Approximate values from a learned model (not simulated directly).

formula; symmetry; system; functional; remark; (1+/0) defect level above the top of the valence band [eV]
Mg₂N₂Se; P6₃/mmc, hexagonal; magnesium-site lithium (LiMg); ML-r2SCAN with HSE06 band edges; further charges may be stable; 0.08
SrIn2Se4; Fddd; Se on In's site; ML-HSE06; further charges may be stable; 1.08
Fr₃NbF₈; I4̄2m, tetragonal; francium-site europium (EuFr); ML-r2SCAN with HSE06 band edges; further charges may be stable; 5.09
LuOF; R3̄m, rhombohedral; fluorine antisite on the lutetium site (FLu); ML-r2SCAN with HSE06 band edges; further charges may be stable; 1.54
LiSi2O3N; Pc; Pr on Li's site; ML-HSE06; "further charges may be stable; 4f levels left out"; 5.01
MgNb4O8(PO4)2; I-42m; F on O's site; ML-HSE06; further charges may be stable; 3.56
ZnGeO₃; R3̄, rhombohedral; vacancy on the zinc sublattice (VZn); ML-HSE06; further charges may be stable; 1.08
SrGdCuSe₂S; Cmcm, orthorhombic; copper-site iron (FeCu); ML-r2SCAN+rVV10 with HSE06 band edges; further charges may be stable; 1.26
Sr₂ZnAs₂; I4/mmm, tetragonal; zinc antisite on the arsenic site (ZnAs); ML-r2SCAN with HSE06 band edges; further charges may be stable; 0.63
Mg2C; Fm-3m; S on C's site; ML-HSE06; further charges may be stable; 1.41
Ag2TaNbO6; R3; W on Nb's site; ML-r2SCAN with HSE06 band edges; further charges may be stable; 2.96
Hf₃GeSe₈; I4̄2m, tetragonal; hafnium self-interstitial (Hfᵢ); ML-HSE06; further charges may be stable; 1.34
SrNiF6; R-3m; Ca on Sr's site; ML-HSE06; further charges may be stable; 0.28
SrMgCdP2; C2/m; P on Sr's site; ML-HSE06; further charges may be stable; 0.77
Cu2O; Pn-3m; Ir on Cu's site; ML-HSE06; further charges may be stable; 0.52
La₂Cu₂O₂TeS; P4mm, tetragonal; lanthanum-site titanium (TiLa); ML-DD-RSH-CAM; further charges may be stable; 0.81
YAgMo₄S₃O₉; P1, triclinic; molybdenum-site cobalt (CoMo); ML-HSE06; further charges may be stable; 0.12
NiZnF₄; I4₁/a, tetragonal; vacancy on the fluorine sublattice (VF); ML-DD-RSH-CAM; further charges may be stable; 6.98
BaSc₂Si₃O₁₀; P2₁/m, monoclinic; barium-site yttrium (YBa); ML-HSE06; further charges may be stable; 5.64
Cu₆Mg₃Sn₃Se₄S₈; Cm, monoclinic; tin-site antimony (SbSn); ML-r2SCAN with HSE06 band edges; further charges may be stable; 0.62
RhF₃; R3̄c, rhombohedral; fluorine-site selenium (SeF); ML-HSE06; further charges may be stable; 0.83
Ta4Co5As5; I-4; Mo on As's site; ML-HSE06; further charges may be stable; 1.01
Cd₂OS; I4̄2d, tetragonal; vacancy on the cadmium sublattice (VCd); ML-HSE06; further charges may be stable; 0.83
HfO₂; P3̄m1, trigonal; vacancy on the oxygen sublattice (VO); ML-DD-RSH-CAM; further charges may be stable; 5.16